Machine-learning estimates for known or invented materials (not first-principles results).

Crystal, Symmetry, Functional, Formation energy [eV/atom]
orthorhombic Li2KCs2I5, #62, ML-r2SCAN meta-GGA, -1.61
ErZn4Si4, P42/nmc, ML-r2SCAN meta-GGA, -0.11
monoclinic LiNb3O8 (lithium triniobate), #14, ML-r2SCAN+rVV10, -2.92
NaV(HAsO4)(AsO4), Pc, ML-r2SCAN+U, -1.74
trigonal LuAsRh22O36, #147, ML-r2SCAN+U, -1.07
Al7Si2B10, Pmn21, ML-r2SCAN meta-GGA, -0.05
monoclinic Sn2Rb2S5, #15, ML-r2SCAN+rVV10, -0.92
orthorhombic HfSiOTe3, #65, ML-r2SCAN meta-GGA, -1.11
monoclinic YTb5I10, #12, ML-r2SCAN+rVV10, -1.42
Li2VF6, C2/m, ML-r2SCAN+rVV10, -3.20
La15Bi5Ir16Rh24, Amm2, ML-r2SCAN meta-GGA, -0.63
monoclinic TlSbOF4, #12, ML-r2SCAN+rVV10, -2.22
monoclinic ScCaBO4, #11, ML-r2SCAN meta-GGA, -3.28
orthorhombic Al3Cu2Sr, #47, ML-r2SCAN+rVV10, -0.29
Ni2TiO4, C2/m, ML-r2SCAN meta-GGA, -2.03
Al2(AsO4)(OH)3, C2/m, ML-r2SCAN meta-GGA, -2.04